{"compound": "SiO2–Y2O3–Al2O3 glass (67.5 mol% SiO2, 22.5 mol% Y2O3, 9.9 mol% Al2O3)", "method": "ML-r²SCAN with HSE06's shift", "remark": "a learned potential made the glass; this method failed a lab check", "predicted Tauc gap [eV]": 6.42}
{"compound": "amorphous Ta91Al9 oxide", "method": "ML-r²SCAN with HSE06's shift", "remark": "a learned potential made the glass; this method failed a lab check", "predicted Tauc gap [eV]": 4.71}
{"compound": "HfO2-MgO-Ta2O5 glass (molar ratio 91.4:7.1:1.5)", "method": "ML-r²SCAN with HSE06's shift", "remark": "a learned potential made the glass; this method failed a lab check", "predicted Tauc gap [eV]": 5.36}
{"compound": "amorphous Si62Co38 oxide", "method": "ML-r²SCAN with HSE06's shift", "remark": "a learned potential made the glass; this method failed a lab check", "predicted Tauc gap [eV]": 4.46}